Estimated by a model fitted to DFT

ML-predicted r2SCAN+rVV10 predicts that HfB2(10-11) covered by SiTe2(01-11) has a separation work of 1.87 J m-2.
ML-predicted r2SCAN+rVV10 gives TiC(100) covered by V(110) a separation work of 4.39 J m-2.
ML-predicted r2SCAN+rVV10 predicts that MgBe2N2(0001) covered by hexagonal Si3N4(0001) has a separation work of 1.91 J m-2.
ML-predicted r2SCAN+rVV10 predicts that HfTe3(001) covered by Be(10-11) has a separation work of 0.76 J m-2.
ML-predicted r2SCAN+rVV10 predicts that I4/mcm TiSb2(112) on C2/m TaTe2(20-1) has a separation work of 0.64 J m-2.
ML-predicted r2SCAN+rVV10 gives Lu(0001) covered by VNi3(001) a separation work of 4.17 J m-2.
ML-predicted r2SCAN+rVV10 gives Tm(0001) covered by Y2BiO2(103) a separation work of 2.2 J m-2.
ML-predicted r2SCAN+rVV10 gives Fm-3m Cu(111) on I4/mmm Ba2ZnN2(110) (remark: this method failed a lab check: work of separation) a separation work of 1.34 J m-2.
ML-predicted r2SCAN+rVV10 predicts that Au(100) covered by WSi2(101) has a separation work of 2.85 J m-2.
ML-predicted r2SCAN+rVV10 predicts that Si2N2O(110) covered by Nb2AlC(0001) (remark: this method failed a lab check: work of separation) has a separation work of 2.83 J m-2.
ML-predicted r2SCAN+rVV10 predicts that Fm-3m NdTe(100) on Pnma BiF3(010) (remark: this method failed a lab check: work of separation) has a separation work of 1 J m-2.
ML-predicted r2SCAN+rVV10 gives P4/mbm Nb3Si2(111) on Pm-3m TbMg(100) a separation work of 2.92 J m-2.
ML-predicted r2SCAN+rVV10 gives Na3Sb(10-10) covered by YbIn(110) (remark: this method failed a lab check: work of separation) a separation work of 0.65 J m-2.
ML-predicted r2SCAN+rVV10 predicts that the brookite-structured TiO2(001)/Rh(111) interface (remark: this method failed a lab check: a work of adhesion's change between two substrates) has an ideal work of separation (W_sep) of 1.45 J m-2.
ML-predicted r2SCAN+rVV10 predicts that tetragonal PbTiO3(100) covered by Cr(110) (remark: this method failed a lab check: work of separation) has a separation work of 2.28 J m-2.
ML-predicted r2SCAN+rVV10 predicts that Nb3Si2(100) covered by AlB2-type YSi2(11-20) has a separation work of 2.61 J m-2.